# Learned estimates of DFT results for known or invented materials (not calculations)

According to ML-r²SCAN+rVV10, amorphous Zr66Ta34 oxide (remark: a learned potential made the glass) has a Young's modulus of elasticity of 124 GPa.
According to ML-r²SCAN+rVV10, amorphous C84La8Sc8 oxynitride with 19% N (remark: a learned potential made the glass) has a Young's modulus of elasticity of 59 GPa.
According to ML-r²SCAN+rVV10, amorphous tin-germanium-phosphorus (24 at.% Sn, 18 at.% Ge and 58 at.% P) (remark: a learned potential made the glass) has a Young's modulus of elasticity of 55 GPa.
According to ML-r²SCAN+rVV10, amorphous boron-nitrogen-oxygen (64 at.% B, 28 at.% N and 8 at.% O, 2.246 g/cm3) (remark: a learned potential made the glass) has a Young's modulus of elasticity of 217 GPa.